amorphous Si$_{0.59}$La$_{0.36}$Sr$_{0.05}$O$_x$N$_y$ (N/(N+O) = 0.34) / an ML model of a learned potential / mass density ρ$_m$ 4.39 g/cc
amorphous As$_{13}$Ga$_{19}$S$_{68}$ / an ML model of a learned potential / mass density ρ$_m$ 2.88 g/cc
amorphous As26Ge19Si9Se33S13 / an ML model of a learned potential / mass density ρ$_m$ 3.85 g/cc
amorphous Si$_{0.53}$La$_{0.47}$O$_x$N$_y$ (N/(N+O) = 0.34) / an ML model of a learned potential / mass density ρ$_m$ 4.76 g/cc